Every entry in this file is a machine-learned estimate of what the listed functional would return, not a calculated or measured result. Some random noise has been added.

The ML-predicted r2SCAN+rVV10 result for the work of separation (relaxed separated slabs minus the joined interface, per unit area, with the impurity on its preferred side) of Mo2N(001) (anti-anatase structure) covered first with 1.8 atoms/nm² of Ti and then with Mo(110) (remark: this method has passed no lab check, and failed one on pairs that react) is 4.1 J/m².
As for the Cr(110)/N-ended antiperovskite-type Ti3AlN(001) boundary decorated with 11.9 atoms of Cl per square nanometre (remark: this method has passed no lab check, and failed one on pairs that react), the relaxed separation work (lower of the values for leaving the impurity on the film or on the substrate) with ML-predicted r2SCAN+rVV10 comes out at about 1.5 J/m².
The predicted relaxed separation work for a film of Cu(111) on Fe2P-type Pd2Si(0001) with Ti at a dose of 1.4e15 cm^-2 at the interface (remark: this method has passed no lab check, and failed one on pairs that react), using ML-predicted r2SCAN+rVV10, is 3.79 J/m2.
Within ML-predicted r2SCAN+rVV10, the relaxed work of separation (cost per unit area of detaching the film, with the impurity on the more favourable face) for In(101) bonded to BaWO4(001) (scheelite structure) with H at an areal density of 4.8 nm^-2 in between (remark: this method failed a lab check: a work of adhesion's change between two substrates) comes to about 0.4 J/m2.
For the Ca(111)/TaN-ended Ta2N(-12-11) (ε-Fe2N structure) stack with 0.62 ML of C between the layers (remark: this method has passed no lab check, and failed one on pairs that react), we find the ML-predicted r2SCAN+rVV10 work of separation to be 2.7 J/m².
The ML-predicted r2SCAN result for the relaxed work of adhesion of the Pt(001)-on-TiSi2(001) (C54 structure) interface carrying N at 0.80 monolayer coverage (remark: not checked against measurements) is 2.1 J/m².
The ML-predicted r2SCAN prediction for the relaxed film-substrate work of separation of Pt(111) in contact with tetragonal zirconia-type HfO2(101) across an interface containing Al at an areal density of 8.9 nm^-2 (remark: not checked against measurements) is 1.47 J/m2.
Modelling an overlayer of Sb(0001) on MoO2(010) (tugarinovite structure) with O impurities at 1.1e15 cm⁻² at the buried interface (remark: this method has passed no lab check, and failed one on pairs that react) with ML-predicted r2SCAN+rVV10, one finds that the relaxed adhesion energy (work per area to split the interface, minimized over which surface keeps the impurity) is 0.40 J/m2.
The ML-predicted r2SCAN relaxed adhesion energy (work per area to split the interface, minimized over which surface keeps the impurity) for Pt(111) deposited over 7.8e14 Mg atoms per square centimetre on TiO2(110) (rutile structure) (remark: not checked against measurements) is 2.3 J/m2.
